ML estimates for real and hypothetical materials

ML-DFT (r2SCAN) gives SrTa5 in P-62m a longitudinal sound speed of 3.62 km/s.

ML-DFT (r2SCAN) predicts that Sr4B6O12Te in I-43m has a vibrational free energy (600 K) of -2 meV/atom.